Estimates for ideal, clean interfaces

Q: What does ML-predicted r²SCAN+rVV10 give for the perovskite KMgH₃ (110)/orthorhombic Na₃AgO₂ (110) interface?
A: The ideal work of separation (W_sep) is 0.74 J m-2.

Q: What does ML-predicted r²SCAN+rVV10 give for the MAX-phase Zr₂InN (0001)/aragonite-type NdBO₃ (011) interface (remark: this method failed a lab check: work of separation)?
A: The ideal work of separation (W_sep) is 1.64 J m-2.

Task: estimate the ML-predicted r²SCAN+rVV10 result for Pmmn CuTe(001) on Pbam Ru5Si3(110).
Answer: ideal work of separation (W_sep) 1.77 J m-2

Q: What does ML-predicted r²SCAN+rVV10 give for the AgMg (110)/YPO₄ (100) (zircon type) interface (remark: this method failed a lab check: a work of adhesion's change between two substrates)?
A: The separation work is 0.71 J m-2.